Estimates, from a fitted model

# ML-estimated bandgap [electronvolts]; ML-estimated atomic volume [Å³]; ML-estimated bulk modulus [GPa]
Rb4CuSb2Cl12: 1.31, 30, 17.4
CdTc0.7Ru0.3O3: 0.63, 12.2, 149
Rb0.4K0.6CoBr3 (rubidium potassium cobalt bromide): 2.91, 30, 15.0
V2W2O9 (vanadium tungsten oxide): 1.67, 11.5, 137
In7O5F11: 4.71, 12.5, 114
K3N7 (potassium nitride): 4.94, 17.8, 19.7
Ga1.6In0.4HgS4 (gallium indium mercury sulfide): 2.74, 23, 45.7
LaAlTe3: 1.14, 32, 40.0